Neural-network predictions for possibly hypothetical materials (not first-principles results)

Formula  Symmetry  Method  Q_LSP (−ε′/ε″) at 633 nm
orthorhombic Mg6Pt5Sb  #71  ML-r²SCAN  0.82